Estimates, from a fitted model

For each compound: ML-estimated fundamental band gap [electron-volts]; ML-estimated bulk modulus [gigapascals]; ML-estimated thermal conductivity [W/(m K)]; ML-estimated highest phonon frequency ω_max [wavenumbers]; ML-estimated Debye temperature Θ_D [K]
BeSe0.02O0.98: 8.97, 210, 99, 920, 1144
Hg3As0.95P0.05S4Cl: 2.47, 34, 0.445, 440, 165
Sn0.25W0.75Se2 [P63/mmc]: 1.14, 47, 4.81, 310, 205
Hf0.75Mo0.25Se2: 0.50, 43, 3.05, 260, 197
rhombohedral Tl3AsTe3 [#160]: 0.81, 18, 0.374, 190, 97.2
BaFeTeCl: 1.25, 39, 1.27, 250, 199
Sb2Se2.7S0.3: 1.17, 30, 0.81, 260, 177
RbYbTe2: 1.65, 32, 1.21, 140, 151